Learned estimates of DFT results.

ML-DD-RSH-CAM predicts that Be on the Al site (BeAl) in ordered Al2SiTe0.125Se0.875 [No. 82] (remark: further charges may be stable) has a (0/-) level relative to the valence band maximum of 0.62 eV.

an ML model of the study of adsorption in HSE06+D4 (starting from r2SCAN's structures) predicts that the (1 0 0) Ti4CN2 surface [No. 139] has a ΔE_ads of H (HSE06-D4) of -0.95 eV.

ML-HSE06 predicts that Ba4SnIr2O12 [No. 166] has an electronic dielectric constant of 5.41.

ML-HSE06 with spin–orbit coupling predicts that In0.5Ga0.5As0.5Sb0.5/In0.3125Al0.6875As0.8125Sb0.1875, pseudomorphic on GaSb(001) (remark: this method failed a lab check) has a CBM of In0.3125Al0.6875As0.8125Sb0.1875 relative to In0.5Ga0.5As0.5Sb0.5 of 0.47 eV.

ML-r2SCAN+U gives SrLaMo2O8 [I-4] (remark: without LO-TO splitting) a maximum zone-center phonon frequency (no LO-TO splitting) of 864 cm-1.

ML-r2SCAN predicts that Y3Zn4Ge4 [Immm] has a formation energy of -0.59 eV per atom.

ML-r2SCAN gives amorphous Ta0.5Si0.28Y0.14Mg0.08O2.1 (remark: a learned potential made the glass) an estimated band gap including tail states of 3.86 eV.

ML-HSE06 gives the (1 0 0) ZnInBO4 surface [No. 63] (from the bulk band edges) an IP of 7.40 eV.